crystal, symmetry, system, functional, remark, result
Cs2NbCl5F, "I4mm, #107", -, ML-r²SCAN+rVV10, -, estimated electronic band gap 0.92 eV
Mg3Mo2Hf3O12, "Ia-3d, #230", -, ML-PBEsol+U, -, static dielectric constant 14.7
"In0.75Ga0.25As0.4375P0.5625/GaAsSb (Sb content 50%) interface, coherently strained to (001)-oriented Zn0.5Cd0.5Se", -, -, ML-HSE06 + SOC, this method failed a lab check, conduction-band edge of the second layer above that of the first layer 0.34 eV
Al2Cd3Se3S3, "P2_1, #4", -, ML-r²SCAN+rVV10, -, shear modulus of elasticity 18.0 GPa
GaP(110)/Ba2ZnBi2(110) junction, -, -, ML-r²SCAN+rVV10 with HSE06 band edges, -, valence-band edge of the film above that of the substrate -1.51 eV
BaSi2O2N2, "Pbcn, #60", "Va_Ba migration, ion charge: 2, path: the easiest", ML-HSE06 on a learned potential's paths, -, migration barrier 0.77 eV
CuNb2SbS2, "P4/mmm, #123", -, ML-PBEsol, -, shear modulus of elasticity 44.7 GPa
wurtz-stannite Ag2CdSiS4(010) surface, -, from the bulk band edges, ML-HSE06, -, ionisation energy 6.08 eV
Ba3Mo2O9, C2/c, -, ML-HSE06, without LO-TO splitting, top zone-centre optical mode 882 1/cm
lanthanum niobate(010) surface, "Cmc2_1, #36", -, ML-r2SCAN, -, ionisation energy 6.59 eV
tungsten diselenide, "P6_3/mmc, #194", N_Se defect, "an ML model of the study of a defect (r²SCAN+rVV10, against HSE06's band edges)", further charges may be stable, "energy of formation of the defect with the Fermi energy at the gap centre, in the growth limit that favours it 0.94 eV"
SrPd3Cu2, "P6/mmm, #191", "Va_Cu⁰ defect, Cu-rich", ML-r2SCAN, -, energy of formation 0.95 eV